Output of a DFT surrogate (not simulated directly).

| formula | space group | system | functional | remark | result |
|---|---|---|---|---|---|
| cubic Co₂Ag | No. 227 | single Co ↔ Ag site swap, charge: 0 | ML-r2SCAN | - | energy to exchange two nearby atoms 0.5 eV |
| amorphous germanium-antimony-selenium (7 at.% Ge, 44 at.% Sb and 49 at.% Se) | - | - | ML-HSE06 | a learned potential made the glass | estimated gap without tail states 1.6 eV |
| monoclinic Nb₂HoMgO₃N₃ | No. 6 | (010) face | ML-r2SCAN | 4f levels left out | ionization potential 5.2 eV |
| amorphous La₁₅.₈Ti₁₅.₅Si₄.₇O₆₄ | - | - | an ML model of a learned potential | - | density 5.1 g/cm³ |
| TlBH4 | F-43m | (311) surface | ML-r²SCAN+rVV10 | - | surface energy 0.2 J/m² |
| Ba2PtZrO6 | P21/c | O migration by the vacancy mechanism, charge: -2, path: the easiest | ML-HSE06 on a learned potential's paths | - | migration barrier 1.1 eV |
| α-Ga(100) deposited on cubic KMgF₃(100) | - | - | ML-r²SCAN+rVV10 with HSE06 band edges | this method failed a lab check | electron barrier 4.3 eV |
| Ce7Y5Mn7In11Cu | P1 | - | ML-r2SCAN | - | shear modulus 35 GPa |
| Fd-3m HfMo2(111) on P3221 SiO2(10-10), fit 2 | - | - | ML-r²SCAN+rVV10 | this method failed a lab check | work of separation 3.9 J/m² |
| Sr-terminated SrHfO₃(010)–TiN(001) interface | - | - | ML-r²SCAN+rVV10 with HSE06 band edges | - | electron barrier 1.1 eV |
| kesterite ZnAg₂GeSe₄ | - | Ge-site Al (Al_Ge) | ML-r²SCAN with HSE06 band edges | further charges may be stable | transition level above valence band (0/-1) 0.0 eV |
| monoclinic Rb₈O₃F₂ | No. 12 | - | ML-r²SCAN+rVV10 | - | hole mass 10 m_e |
| Ca3La5 | P4/mmm | (110) surface | ML-r2SCAN | - | work function 2.9 eV |
| orthorhombic Al₄O | No. 24 | (102) face | ML-r2SCAN | - | work function 4.1 eV |
| NiSi on β-Ga₂O₃(2̄01) | - | - | ML-r²SCAN with HSE06 band edges | this method failed a lab check | electron barrier 0.0 eV |
| MoSe3SBr | P-1 | - | ML-r²SCAN+rVV10 | - | estimated band gap 1.3 eV |
| Ba3SiO5 | P21 | (100) surface | ML-r2SCAN | - | surface energy 0.7 J/m² |
| SrCd2PdAu | Cmcm | - | ML-r2SCAN | - | mean linear thermal expansion at 300 K 17 ppm/K |
| Y on AlN(0001) | - | - | ML-r2SCAN | - | interface energy 0.2 J/m² |
| LaScAlGaO6 | P63/mmc | - | ML-r²SCAN, without spin-orbit coupling, over all directions | - | mean electron effective mass 0.7 electron masses |
| tetragonal XeIF₇(110) deposited on cubic BeSe(100) | - | - | ML-r²SCAN+rVV10 with HSE06 band edges | - | valence offset (film less substrate) -2.4 eV |
| MnLu₂Te₄ (2L) | - | - | ML-r²SCAN+rVV10 | this method failed a lab check | work of separation 0.29 J/m² |
| monolayer ZrS₃/PtTe interface | - | - | ML-r²SCAN+rVV10 | - | unrelaxed work of separation 0.3 J/m² |
| tetragonal SrGa₄(101) deposited on cubic Ar(111) | - | - | ML-r²SCAN+rVV10 with HSE06 band edges | this method failed a lab check | electron barrier 2.5 eV |
| fluorite-type NiSi₂(111) deposited on trigonal SrMg₂Sb₂(0001) | - | - | ML-r²SCAN+rVV10 with HSE06 band edges | this method failed a lab check | electron barrier 0.6 eV |
| monolayer WSi2N4 on PtTe | - | - | ML-r²SCAN+rVV10 | - | unrelaxed work of separation 0.3 J/m² |
| monoclinic PbPtNd₂ | No. 11 | - | ML-r2SCAN | - | formation energy -1.0 eV per atom |
| trigonal YO₂ | No. 164 | - | ML-optB86b-vdW | - | formation energy -2.9 eV per atom |
| amorphous Ag56S21Te23 | - | - | ML-r²SCAN+rVV10 | a learned potential made the glass | density 7.2 g/cm³ |
| orthorhombic ZnInGaO₄ (IGZO) | No. 63 | Ta in an interstitial position (Taᵢ) | ML-r²SCAN with HSE06 band edges | further charges may be stable | transition level above valence band (+1/0) 2.8 eV |
| CdSe/Hg0.375Cd0.625Te on CdTe(001) | - | - | ML-HSE06+SOC | this method failed a lab check | electron barrier from the first layer into the second 0.1 eV |
| cubic GaN (gallium mononitride) | No. 216 | Ga-site Mg (Mg_Ga) | ML-r²SCAN with HSE06 band edges | further charges may be stable | transition level above valence band (0/-1) 0.3 eV |